Formula & Theory & Remark & Threshold voltage shift [V] \\
\hline
amorphous SiO₂/HfO₂ interface modified by an oxide layer of 75 at.% Rb and 25 at.% La on a cation basis & ML-r2SCAN & a learned potential made the glass; this method failed a lab check; the HfO2 is largely crystalline & -1.813 \\
amorphous SiO2/HfO2 with an oxide layer of 75% Ce and 25% W & ML-r2SCAN & a learned potential made the glass; this method failed a lab check; the HfO2 is largely crystalline & -0.487 \\
amorphous SiO₂/HfO₂ gate stack with 10.9×10¹⁴ cations/cm² in its GeO_x dipole layer & ML-r2SCAN & a learned potential made the glass; this method failed a lab check; the HfO2 is largely crystalline & -0.060 \\
amorphous SiO₂/HfO₂ interface modified by an oxide layer of 75 at.% Be and 25 at.% Sr on a cation basis & ML-r2SCAN & a learned potential made the glass; this method failed a lab check; the HfO2 is largely crystalline & -0.315 \\
amorphous SiO₂/HfO₂ interface modified by an oxide layer of 50 at.% B and 50 at.% Te on a cation basis & ML-r2SCAN & a learned potential made the glass; this method failed a lab check; the HfO2 is largely crystalline & -0.737 \\
amorphous SiO2/HfO2 with an oxide layer of Sm, at 3.6×10¹⁴ cations/cm² & ML-r2SCAN & a learned potential made the glass; this method failed a lab check; the HfO2 is largely crystalline & -0.492 \\
amorphous SiO2/HfO2 with an oxide layer of 75% Cs and 25% In & ML-r2SCAN & a learned potential made the glass; this method failed a lab check; the HfO2 is largely crystalline & -1.819 \\
amorphous SiO₂/HfO₂ gate stack with 10.9×10¹⁴ cations/cm² in its NbO_x dipole layer & ML-r2SCAN & a learned potential made the glass; this method failed a lab check; the HfO2 is largely crystalline & -0.238 \\
amorphous SiO₂/HfO₂ interface modified by an oxide layer of 50 at.% Ba and 50 at.% Zr on a cation basis & ML-r2SCAN & a learned potential made the glass; this method failed a lab check; the HfO2 is largely crystalline & -0.860 \\
amorphous SiO₂/HfO₂ interface modified by an oxide layer of 75 at.% Ba and 25 at.% Nd on a cation basis & ML-r2SCAN & a learned potential made the glass; this method failed a lab check; the HfO2 is largely crystalline & -1.200 \\
amorphous SiO₂/HfO₂ interface modified by an oxide layer of 75 at.% Pr and 25 at.% Nb on a cation basis & ML-r2SCAN & a learned potential made the glass; this method failed a lab check; the HfO2 is largely crystalline & -0.463 \\
amorphous SiO₂/HfO₂ interface modified by an oxide layer of 50 at.% Sr and 50 at.% Yb on a cation basis & ML-r2SCAN & a learned potential made the glass; this method failed a lab check; the HfO2 is largely crystalline & -0.763 \\
amorphous SiO2/HfO2 with an oxide layer of 75% Ti and 25% Y & ML-r2SCAN & a learned potential made the glass; this method failed a lab check; the HfO2 is largely crystalline & -0.119 \\
amorphous SiO₂/HfO₂ interface modified by an oxide layer of 75 at.% Th and 25 at.% Nb on a cation basis & ML-r2SCAN & a learned potential made the glass; this method failed a lab check; the HfO2 is largely crystalline & -0.289 \\
amorphous SiO₂/HfO₂ interface modified by an oxide layer of 50 at.% Eu and 50 at.% Li on a cation basis & ML-r2SCAN & a learned potential made the glass; this method failed a lab check; the HfO2 is largely crystalline & -0.695 \\
amorphous SiO2/HfO2 with an oxide layer of 75% Lu and 25% Ti & ML-r2SCAN & a learned potential made the glass; this method failed a lab check; the HfO2 is largely crystalline & -0.150 \\